These calculated values have been blurred a little, so none is exact

monoclinic HfO2, mobile interstitial C [+4] by approximate r2SCAN -> migration barrier (along [0 0 1]) 0.51 eV
InP [F-43m], S_P + V_P complex [+2], zinc-blende by approximate HSE06 (remark: The guest and the vacancy have formal charges of one sign, so they may repel, and be kept together only by the definition) -> diffusion barrier (in all three dimensions) 2.46 eV